Output of a DFT surrogate for real and hypothetical materials (not first-principles results).

Within ML-DFT (r2SCAN), amorphous Nb58Sb7Se15Te20 (remark: a learned potential made the glass) is found to have a static dielectric constant of 19.4.